tetragonal As3CsZn4 (space group P4/mmm) / ML-DFT (r2SCAN) / Debye temperature: 233 K
tetragonal B24CMg2 (space group P-4n2), point defect V_B / ML-hybrid DFT (HSE06) (remark: further charges may be stable) / transition level below conduction band (0/-1): 2.31 eV
tetragonal CaCuMgSTe2 (space group P4bm) / ML-DFT (r2SCAN) / longitudinal sound speed: 3.76 km/s
monoclinic O4TiV2 (space group C2/m) / ML-r2SCAN+rVV10 / largest atomic moment: 1.85 μB
tetragonal GaIr2Sc (space group P4/mmm) / ML-DFT (r2SCAN) / permittivity at 633 nm (ε1): 3.1
monoclinic Ag2KRbS8Y4 (space group C2/m) / ML-r2SCAN+rVV10 shifted to the HSE06 gap / direct absorption at 589 nm: 0.0 per μm
monoclinic AgCl6Na2Sb (space group P21/c) / ML-r2SCAN+rVV10 / volume: 24.6 Å³ per atom
Ca5Mo2C7 (space group Cmmm) / ML-DFT (r2SCAN) / permittivity at 633 nm (ε1): 7.0
tetragonal CoTi2Zr (space group P4/mmm) / ML-DFT (r2SCAN) / interband ε2 (1 eV): 40.7
orthorhombic Ca2LaN4Ta (space group Pbcn) / ML-DFT (r2SCAN) / electron mass (along c): 0.88 m_e
tetragonal Cs6EuF28MgNp3 (space group P4/nmm) / ML-DD-r2SCANH with spin-orbit coupling / excess of the least direct gap over the band gap by DD-r2SCANH: 0.000 eV
hexagonal Cu3Pt3Zr2 (space group P63/mmc) / ML-DFT (r2SCAN) / reflectance (650 nm): 51.9 %